Estimates for ideal, clean interfaces

ML-r2SCAN+rVV10 gives hexagonal Mg(0001) deposited on cubic SrHg(110) a work of separation (WoS) of 1.25 J m⁻².

ML-r2SCAN+rVV10 predicts that body-centered cubic Nb(111) deposited on cubic SiGe(110) (remark: this method failed a lab check: work of separation) has a work of separation (WoS) of 4.11 J m⁻².

ML-r2SCAN+rVV10 gives orthorhombic Ta5B6(010) deposited on trirutile-type Bi2MgO6(100) (remark: this method failed a lab check: work of separation) a work of separation (WoS) of 4.48 J m⁻².

ML-r2SCAN+rVV10 predicts that orthorhombic PdSe2(001) deposited on defect chalcopyrite ZnIn2Se4(100) has a work of separation (WoS) of 0.24 J m⁻².

ML-r2SCAN+rVV10 gives rhombohedral PtTe(0001) deposited on face-centered cubic Pd(111) a work of separation (WoS) of 2.18 J m⁻².

ML-r2SCAN+rVV10 predicts that cubic ZrC(100) deposited on α-W(100) has a work of separation (WoS) of 3.62 J m⁻².

ML-r2SCAN+rVV10 gives tetragonal SrGa4(103) deposited on cubic KCl(100) (remark: this method failed a lab check: work of separation) a work of separation (WoS) of 0.36 J m⁻².

ML-r2SCAN+rVV10 predicts that antiperovskite Ti3AlC(110) deposited on orthorhombic YCrO3(100) (remark: this method failed a lab check: work of separation) has a work of separation (WoS) of 3.29 J m⁻².

ML-r2SCAN+rVV10 gives hexagonal Nb2GaC(0001) deposited on cubic BP(111)A (remark: this method failed a lab check: work of separation) a work of separation (WoS) of 4.5 J m⁻².

ML-r2SCAN+rVV10 predicts that monoclinic TaSe3(10-1) deposited on L21 Co2MnSn(111) has a work of separation (WoS) of 1.82 J m⁻².

ML-r2SCAN+rVV10 predicts that Cu3Au(111)/Si2N2O(110) (remark: this method failed its lab check) has an interfacial cleavage energy of 1.7 J m⁻².

ML-r2SCAN+rVV10 gives skutterudite IrAs3(110) deposited on cubic NaBr(100) a work of separation (WoS) of 0.44 J m⁻².

ML-r2SCAN+rVV10 predicts that CuAu(101)/corundum-structured In2O3(01−12) (remark: this method failed a lab check: a work of adhesion's change between two substrates) has an interfacial cleavage energy of 1.51 J m⁻².

ML-r2SCAN+rVV10 gives orthorhombic YGe(010) deposited on α-GaF3(10-14) (remark: this method failed a lab check: work of separation) a work of separation (WoS) of 2.42 J m⁻².

ML-r2SCAN+rVV10 gives trigonal Ti2O(01-11) deposited on cubic GaAs(100) (remark: this method failed a lab check: work of separation) a work of separation (WoS) of 2.19 J m⁻².

ML-r2SCAN+rVV10 predicts that monoclinic Sr2Ru3O10(10-1) deposited on orthorhombic perovskite SrRuO3(010) has a work of separation (WoS) of 1.85 J m⁻².

ML-r2SCAN+rVV10 predicts that V(110) on KMgF3(110) (cubic perovskite structure) (remark: this method failed a lab check: a work of adhesion's change between two substrates) has an interfacial cleavage energy of 0.8 J m⁻².

ML-r2SCAN+rVV10 predicts that hexagonal Mg(0001) deposited on double perovskite Ca3WO6(010) (remark: this method failed a lab check: work of separation) has a work of separation (WoS) of 1.27 J m⁻².

ML-r2SCAN+rVV10 gives Nowotny–Juza LiZnN(110) deposited on monoclinic TiS3(10-1) a work of separation (WoS) of 1.43 J m⁻².

ML-r2SCAN+rVV10 gives monoclinic Nb2Se(100) deposited on face-centered cubic Ac(111) a work of separation (WoS) of 1.88 J m⁻².

ML-r2SCAN+rVV10 gives hexagonal MoP(10-10) deposited on trigonal Co2AlSi2(0001) a work of separation (WoS) of 2.51 J m⁻².

ML-r2SCAN+rVV10 predicts that Pt3Sn(111)/Ti-terminated CaTiO3(010) (remark: this method failed a lab check: a work of adhesion's change between two substrates) has an interfacial cleavage energy of 1.27 J m⁻².

ML-r2SCAN+rVV10 predicts that antifluorite K2Te(110) deposited on tetragonal CdSnP2(110) has a work of separation (WoS) of 0.57 J m⁻².

ML-r2SCAN+rVV10 predicts that orthorhombic TcP3(100) deposited on orthorhombic SrCaGe(100) has a work of separation (WoS) of 1.32 J m⁻².

ML-r2SCAN+rVV10 predicts that tetragonal Ta2B(101) deposited on hexagonal NbN(10-10) has a work of separation (WoS) of 3.97 J m⁻².

ML-r2SCAN+rVV10 predicts that P42/nmc ZrO2(101) on Pmn21 Cu3AsS4(010) has a work of separation (WoS) of 0.73 J m⁻².

ML-r2SCAN+rVV10 predicts that tetragonal Y2BiO2(001) deposited on monoclinic Co2Al9(001) has a work of separation (WoS) of 2.27 J m⁻².

ML-r2SCAN+rVV10 gives face-centered cubic Pt(111) deposited on tetragonal BiOCl(001) (remark: this method failed a lab check: work of separation) a work of separation (WoS) of 0.54 J m⁻².

ML-r2SCAN+rVV10 predicts that tetragonal Mo2N(001) deposited on D03 LaMg3(110) has a work of separation (WoS) of 2.58 J m⁻².

ML-r2SCAN+rVV10 gives monoclinic HfS3(001) deposited on rhombohedral MgPdF6(11-20) a work of separation (WoS) of 0.32 J m⁻².

ML-r2SCAN+rVV10 gives CuZn(110)/NbN(110) (remark: this method has passed no lab check, and failed one on pairs that react) an interfacial cleavage energy of 2.7 J m⁻².

ML-r2SCAN+rVV10 predicts that monoclinic Ta2Te3(20-1) deposited on face-centered cubic Rh(111) has a work of separation (WoS) of 1.47 J m⁻².